{"formula": "rhombohedral Fe3Co2NiGe2", "sg": "R3m", "xc": "ML-r2SCAN", "shear modulus [GPa]": 75}
{"formula": "monoclinic Ba4In3Ga3Ag2", "sg": "Cm", "xc": "ML-r²SCAN+rVV10", "shear modulus [GPa]": 19.3}